Estimates, from a fitted model

# ML-estimated Debye characteristic temperature [kelvins]; ML-estimated hardness [HV]; ML-estimated enthalpy of formation from the elements [eV/atom]; ML-estimated bulk modulus B [GPa]
Cr₆LuSn₆: 332 380 -0.11 85
MoSb: 344 546 -0.07 133
FeSiSb2: 308 514 -0.02 77
CdAg2SiS4 (space group I222): 224 200 -0.57 59
Re₃Si₆.₄Ga₀.₆: 562 1400 -0.31 217
LaFe₁.₅Co₀.₅Al₈ (space group Pbam, No. 55): 467 589 -0.37 99
KCa₃V₃O₁₁: 426 480 -2.88 61
LaNi₄RhGe₂: 303 620 -0.54 137
Bi2Zr (space group I4/mmm): 209 200 -0.45 77
SnAl₂Sb₂: 259 350 -0.17 53
SrCd₂Er₃P₂Sb₃: 226 350 -0.97 56
AuBr₂: 108 56 -0.17 14.9
Ir2Ga1.6Ge0.4Sc (space group P4/nmm): 296 800 -0.80 190
V₄SiP₄: 567 1000 -0.78 137
O0.85Cl0.15: 196 74 0.03 8.6
Ti₅.₀₆₄Si₂.₅₀₇₈Ge₀.₀₅₁₂Ga₀.₃₇₇: 551 1300 -0.74 137
Ca₂.₇₉Y₁.₂₁Bi₃: 202 200 -1.01 42.5
Sr2Cd2CoP2O2: 247 480 -1.42 70
FCl (space group Cmcm, No. 63): 168 69 -0.50 7.8
RbLu(MoO₄)₂: 251 360 -2.50 39.2
SnNi3N: 286 490 -0.17 168
Zr5Tl3Ag: 243 360 -0.33 101
Ba2Co2Fe(TeO)2: 211 380 -1.43 58
LuBr3 (space group R-3): 136 78 -2.12 16.4
Sr₀.₈₁Ca₀.₁₉PPd₃ (space group I4₁md, No. 109): 233 460 -0.85 110
LaAl₁.₈₄In₀.₁₆: 337 410 -0.54 69
Eu₂Mn₂CuP₂O₂: 300 586 -1.71 79
Ti₅SiSn₂ (space group I4/mcm, No. 140): 386 800 -0.60 118
SrRh₃: 261 330 -0.17 130
ZrCoP0.15Sb0.85: 402 900 -0.84 140
EuPt₂Si₂: 232 627 -1.02 137
Zn₁.₆₄Bi₀.₃₆Pd: 234 410 -0.40 104